| Formula | Method | Interface energy [J/m²] |
|---|---|---|
| film of AuCu on AlGaN2(000-1) | ML-r2SCAN meta-GGA | 1.85 |
| film of La2Sn5 on Si(111) | ML-r2SCAN meta-GGA | 0.38 |
| film of MoP on AlN(0001) | ML-r2SCAN meta-GGA | 2.25 |
| TiRe on CdZnTe2(001) | ML-r2SCAN meta-GGA | 0.58 |
| film of Pd2Ge on AlGaSb2(110) | ML-r2SCAN meta-GGA | 0.34 |
| RhPb on AlP(110) | ML-r2SCAN meta-GGA | 0.58 |
| film of Sc2Pt on SiGe(100) | ML-r2SCAN meta-GGA | -0.08 |
| film of ErH2 on H-terminated diamond(110) | ML-r2SCAN meta-GGA | 0.34 |
| film of HfB2 on Ge(111) | ML-r2SCAN meta-GGA | 1.93 |
| GdSi on ZnSe(001) | ML-r2SCAN meta-GGA | -0.98 |
| film of Pd2B on α-Ga2O3(0001) | ML-r2SCAN meta-GGA | 1.00 |
| NbSn2 on SiGe(110) | ML-r2SCAN meta-GGA | 0.93 |
| film of Ti5Si3 on GaN(10-10) | ML-r2SCAN meta-GGA | 0.93 |
| film of Lu5Si3 on In2AsP(001) | ML-r2SCAN meta-GGA | -0.75 |
| MgIr2 on Si(110), with segregated Ge | ML-r2SCAN meta-GGA | -0.47 |
| film of V3Sb on GaAs(110) | ML-r2SCAN meta-GGA | 0.96 |
| IrSn on CdSe(10-10) | ML-r2SCAN meta-GGA | 0.78 |
| Eu on BeTe(001) | ML-r2SCAN meta-GGA | -3.10 |
| ScPd on AlN(0001) | ML-r2SCAN meta-GGA | 1.52 |
| FeCo2Si on Si(111), with segregated Sc | ML-r2SCAN meta-GGA | 1.05 |
| film of ZrGe on AlN(10-10) | ML-r2SCAN meta-GGA | 2.08 |
| TaC on AlP(001) | ML-r2SCAN meta-GGA | 1.22 |
| film of TiGa3 on diamond(111) | ML-r2SCAN meta-GGA | 3.04 |
| film of HfGa2 on AlN(000-1) | ML-r2SCAN meta-GGA | 2.06 |